Estimates, from a fitted model

ML-estimated band gap [eV]:
Zn2AsN3 is 2.8
Cmc2_1 SmGdBa2Te5 is 1.2
Y2Se3 is 2.2
GaBi0.08As0.92 is 0.9
Tb0.95Nd0.05H3O3 is 5.5
PdI4O2 is 0.9
LuBiO2N is 1.6
P2_1/m Nd2ZrCuO6 is 2.1
EuCd0.8Zn0.2GeSe4 is 2.2
Ni0.16TaIn0.84O4 is 4.3
Hf3C0.04N3.96 is 1.9
CuLu2O4 is 1.6
Rb2PdCl4 is 1.9
KTe1.58Al0.42O6 is 2.4
PNa2I3O11 is 3.9
Ba2Ir2S3O2 is 1.2
Na3In3Ag4Sn2Se12 is 1.6
CdGeN2 is 2.2
Mn0.9Zn0.1As2Se4 is 1.3
CsGe0.6Sn0.4Br3 is 2.1
P-1 Mg2YInS5 is 2.8
CsAsS2 is 2.6
K6Ta1.12Nb2.88S25 is 2.0
La0.98Ce0.02P3O9 is 8.0